Machine-learning estimates, not calculations

| crystal | method | remark | work of separation [J/m²] |
|---|---|---|---|
| Pa-3 ZnSe2(100) on I-42d CuAlS2(110) | ML-estimated r2SCAN+rVV10 | - | 0.42 |
| Ta2Se(001) [P4/nmm] with a LiPd(0001) [P-6m2] overlayer | ML-estimated r2SCAN+rVV10 | - | 1.38 |
| LaMg3(110) [Fm-3m] with a NbB2(0001) [P6/mmm] overlayer | ML-estimated r2SCAN+rVV10 | - | 3.36 |
| La4O4Se3(100) [Amm2] with a V3B4(110) [Immm] overlayer | ML-estimated r2SCAN+rVV10 | this method failed a lab check: work of separation | 1.62 |
| Ca(001) deposited on V2C(110) (ζ-Fe2N type) | ML-estimated r2SCAN+rVV10 | this method has passed no lab check, and failed one on pairs that react | 2.25 |
| LaOF(101) [P4/nmm] with a ScVO4(100) [I4_1/amd] overlayer | ML-estimated r2SCAN+rVV10 | - | 0.93 |
| Rh2S3(010) [Pbcn] with a NdSe(100) [Fm-3m] overlayer | ML-estimated r2SCAN+rVV10 | this method failed a lab check: work of separation | 1.9 |
| W(110) [Im-3m] with a Ta3B2(111) [P4/mbm] overlayer | ML-estimated r2SCAN+rVV10 | - | 5.59 |